A fitted model's guesses for materials that may not exist (not calculations):

At the ML-r2SCAN+rVV10 level, Pb₇EuHf₈Cl₄₈ (P3̄) shows a shear modulus of 9 GPa.
At the ML-r2SCANh level, HgZnSi₂As₃P (P1) (remark: without LO-TO splitting) shows a highest-frequency Γ mode without LO–TO splitting of 449 cm-1.
According to an ML model of a dielectric-dependent hybrid with spin–orbit coupling, the SrHfO₃–KNbO₃ heterointerface (substrate: LaScO₃(001)) (remark: this method failed a lab check) has an E_c(KNbO₃) - E_c(SrHfO₃) of -3.0 eV.
At the ML-DFT-r2SCAN level, Th₅Sb₂Si (Pbam) shows an estimated bandgap energy of 0.0 eV.
According to ML-r2SCAN with HSE06 band edges, the Pd₃Sn–Ga₂AsP(001) interface (remark: this method failed a lab check) has an n-type barrier height of 1.2 eV.
At the ML-DD-RSH-CAM level, P on S's site in Cu2ZnGeS4 (I-42m) (remark: further charges may be stable) shows an acceptor ionization energy (0/-) of 1.2 eV.
According to ML-HSE06 with spin–orbit coupling, the AlSb–AlAs₀.₁₂₅P₀.₂₅Sb₀.₆₂₅ heterointerface (substrate: InP(110)) (remark: this method failed a lab check) has an E_c(AlAs₀.₁₂₅P₀.₂₅Sb₀.₆₂₅) - E_c(AlSb) of 0.1 eV.
According to ML-DFT-r2SCAN, a (001)-oriented surface of K₃Sr₂OsO₆ (C2/m) has an ionisation energy of 1.3 eV.
According to ML-r2SCAN+rVV10, monolayer MoSi2N4 on AuIn2(111) has a work of adhesion W_adh for rigid separation of 0.3 J m-2.
At the ML-r2SCAN+rVV10 level, LaYMg3P4 (Imm2) shows a hole eff. mass of 0.6 m_0.
At the ML-DFT-r2SCAN level, a (001)-oriented surface of Rb₃TaO₄ (I4̄2m) shows a surface energy σ of 0.3 J m-2.
According to ML-r2SCAN+rVV10, Cs₂Li₄BiSb (P2₁/c) has an estimated bandgap energy of 1.1 eV.
According to ML-r2SCAN+rVV10, Pb₂TaF₉ (P2₁3) has an estimated bandgap energy of 5.3 eV.
According to ML-DFT-r2SCAN, Mn as a dilute alloying solute in fcc indium has a solution enthalpy referenced to the pure solute element of 0.4 eV.
According to ML-HSE06 with spin–orbit coupling, Al0.25Ga0.75N/In0.125Al0.4375Ga0.4375N on AlN(0001) (remark: this method failed a lab check) has an E_v(Al₀.₂₅Ga₀.₇₅N) - E_v(In₀.₁₂₅Al₀.₄₃₇₅Ga₀.₄₃₇₅N) of -0.1 eV.
At the ML-DD-r2SCANH level, Ag(Mo₃)₃ (R3̄) shows an estimated bandgap energy of 0.1 eV.
According to ML-HSE06 with spin–orbit coupling, the Zn₀.₃₇₅Cd₀.₆₂₅S₀.₂₅Se₀.₇₅–In₀.₄₃₇₅Al₀.₁₈₇₅Ga₀.₃₇₅As heterointerface (substrate: InP(001)) (remark: this method failed a lab check) has an E_v(Zn₀.₃₇₅Cd₀.₆₂₅S₀.₂₅Se₀.₇₅) - E_v(In₀.₄₃₇₅Al₀.₁₈₇₅Ga₀.₃₇₅As) of -0.9 eV.
According to ML-r2SCAN+rVV10, NbRuSe₄ (2L) (remark: this method failed a lab check) has a W_sep of 0.37 J m-2.
According to ML-r2SCAN+rVV10, cubic CoS₂(100) deposited on cubic RuTe₂(100) (remark: this method failed a lab check) has an ideal work of separation of 0.9 J m-2.
At the ML-r2SCAN with hybrid band edges level, the interface between Pr₀.₈Y₀.₂O₁.₅ and InGaAs₂ (remark: a learned potential made the glass; this method failed a lab check; 4f levels left out) shows a CBO (barrier for electrons) of 2.5 eV.
According to ML-r2SCAN+rVV10, a (100)-oriented surface of CsBSe₃ (P2₁/c) (from the bulk band edges) has an ionisation energy of 4.4 eV.
At the ML-DFT-r2SCAN level, a (401̄)-oriented surface of RhPt₆Au (C2/m) shows a surface energy σ of 1.7 J m-2.
At the ML-r2SCAN on a learned potential's paths level, strontium diffusion via vacancies in SrCs₃Ge (P4/nmm) (path: the easiest) shows an E_mig of 0.7 eV.
According to ML-DFT-HSE06, a-GeSrOx (Ge:Sr = 64:36) (remark: a learned potential made the glass) has an estimated E_gap (incl. tail states) of 4.6 eV.